Estimates for ideal, clean interfaces

{"formula": "I4/mmm NbGa₃(101)/P4₂/nmc ZrO₂(101) interface", "xc": "ML-r2SCAN+rVV10", "remark": "this method failed a lab check: work of separation", "ideal work of separation (W_sep) [J/m2]": 0.9}
{"formula": "Pnma CsPbBr₃(010)/P4/nmm PrOCl(001) interface", "xc": "ML-r2SCAN+rVV10", "ideal work of separation (W_sep) [J/m2]": 0.4}
{"formula": "Fm-3m Pd(110)/Pm-3m AuZn(110) interface", "xc": "ML-r2SCAN+rVV10", "ideal work of separation (W_sep) [J/m2]": 3.7}
{"formula": "P6/mmm ThNi2(0001) on Pm-3m NiAl(110)", "xc": "ML-r2SCAN+rVV10", "ideal work of separation (W_sep) [J/m2]": 3.7}
{"formula": "Fm-3m Na₂O(111)/P-3m1 BaMg₂P₂(0001) interface", "xc": "ML-r2SCAN+rVV10", "ideal work of separation (W_sep) [J/m2]": 0.7}
{"formula": "C2/c ZrMo₂O₈(001)/Fm-3m LaN(100) interface", "xc": "ML-r2SCAN+rVV10", "ideal work of separation (W_sep) [J/m2]": 1.1}
{"formula": "P4/mmm TiAl(110)/P6₃mc ZnS(10-10) [4H polytype] interface", "xc": "ML-r2SCAN+rVV10", "remark": "this method failed a lab check: work of separation", "ideal work of separation (W_sep) [J/m2]": 1.4}
{"formula": "Sr(111) in contact with LaPO₄(001)", "xc": "ML-r2SCAN+rVV10", "remark": "this method failed a lab check: a work of adhesion's change between two substrates", "separation work [J/m2]": 0.9}
{"formula": "Fm-3m ZrC(100) on Fm-3m SnTe(100)", "xc": "ML-r2SCAN+rVV10", "remark": "this method failed a lab check: work of separation", "ideal work of separation (W_sep) [J/m2]": 1}
{"formula": "Pnma Cr₃C(011)/P6₃/mmc Co(10-10) interface", "xc": "ML-r2SCAN+rVV10", "ideal work of separation (W_sep) [J/m2]": 5.1}
{"formula": "Fd-3m MgAl₂O₄(100)/P-43m Cu₃TaS₄(100) interface", "xc": "ML-r2SCAN+rVV10", "ideal work of separation (W_sep) [J/m2]": 1}
{"formula": "Cmcm ZrSi2(010) on Pm-3m HoTl(111)", "xc": "ML-r2SCAN+rVV10", "ideal work of separation (W_sep) [J/m2]": 2.6}
{"formula": "Fm-3m ThN(100) on P4/mbm V3B2(100)", "xc": "ML-r2SCAN+rVV10", "ideal work of separation (W_sep) [J/m2]": 3.4}
{"formula": "P63/mmc Pt2B(10-10) on P63/mmc Os(10-10)", "xc": "ML-r2SCAN+rVV10", "ideal work of separation (W_sep) [J/m2]": 4.4}
{"formula": "R-3 CrCl3(0001) on 6H SiC(0001)B", "xc": "ML-r2SCAN+rVV10", "ideal work of separation (W_sep) [J/m2]": 0.5}
{"formula": "P-3m1 SrZn₂As₂(0001)/Cmm2 V₂MoO₈(010) interface", "xc": "ML-r2SCAN+rVV10", "ideal work of separation (W_sep) [J/m2]": 1.1}
{"formula": "Pm-3n Mo₃Ge(100)/Pnma Ni₃B(001) interface", "xc": "ML-r2SCAN+rVV10", "ideal work of separation (W_sep) [J/m2]": 4.8}
{"formula": "Fe(110) in contact with Ta₂Si(101)", "xc": "ML-r2SCAN+rVV10", "remark": "this method has passed no lab check, and failed one on pairs that react", "separation work [J/m2]": 4.6}
{"formula": "P-6m2 NbN(10-10) on Pnnm FeAs2(101)", "xc": "ML-r2SCAN+rVV10", "remark": "this method failed a lab check: work of separation", "ideal work of separation (W_sep) [J/m2]": 2.1}
{"formula": "P4/mmm TiAlN₂(001) [rock salt (100)]/P-4m2 InGaAs₂(100) [zincblende (110)] interface", "xc": "ML-r2SCAN+rVV10", "remark": "this method failed a lab check: work of separation", "ideal work of separation (W_sep) [J/m2]": 1.4}
{"formula": "P6/mmm TaB2(10-12) on P-3m1 Sb2Te(0001)", "xc": "ML-r2SCAN+rVV10", "ideal work of separation (W_sep) [J/m2]": 1.5}
{"formula": "Pnma NdScO₃(100)/P-4m2 Ga₂AsP(112) [zincblende (110)] interface", "xc": "ML-r2SCAN+rVV10", "ideal work of separation (W_sep) [J/m2]": 1.4}
{"formula": "I-42d CuGaSe₂(110)/P2₁/c Ba₂TiO₄(10-1) interface", "xc": "ML-r2SCAN+rVV10", "ideal work of separation (W_sep) [J/m2]": 1.1}
{"formula": "F-43m BeS(110)/Pnma SrCO₃(101) interface", "xc": "ML-r2SCAN+rVV10", "ideal work of separation (W_sep) [J/m2]": 0.6}